Neural-network predictions for real and hypothetical materials.

We ran ML-r2SCAN on Ru5Ti12Ta15Sc (#71) and found that its density of states at the Fermi level with spin-orbit coupling is 0.99 per eV per atom.
We ran ML-r2SCAN on Bi2RuHf3Sc3 (#189) and found that its density of states at the Fermi level with spin-orbit coupling is 0.82 per eV per atom.